Compound; Theory; Remark; Unrelaxed work of adhesion [J m-2]
HfW gate on ZrO2; ML-r²SCAN; a learned potential made the glass; 4.15
IrTc on amorphous HfSiO4 with 4.5 O/nm² between them; ML-r²SCAN; a learned potential made the glass; 1.33
crystalline YFe on amorphous HfO2 with 2 O/nm² between them; ML-r²SCAN; a learned potential made the glass; 3.65
crystalline Pd3Ni gate on HfSiO4; ML-r²SCAN; a learned potential made the glass; 0.80
crystalline Nb3Al gate on HfSiO4, with 2 O/nm² at the interface; ML-r²SCAN; a learned potential made the glass; 1.87
crystalline MoAlC2 gate on HfO2; ML-r²SCAN; a learned potential made the glass; 2.41
crystalline V3ScN4 gate on SiO2; ML-r²SCAN; a learned potential made the glass; 0.81
Pb3Tc gate on HfO2; ML-r²SCAN; a learned potential made the glass; 0.26
CdNi gate on HfO2, with 7 O/nm² at the interface; ML-r²SCAN; a learned potential made the glass; 2.85
crystalline W3MoC4 gate on SiO2; ML-r²SCAN; a learned potential made the glass; 0.60
crystalline W3Hf gate on HfO2, with 4.5 O/nm² at the interface; ML-r²SCAN; a learned potential made the glass; 3.59
Ru3Ti gate on SiO2; ML-r²SCAN; a learned potential made the glass; 1.49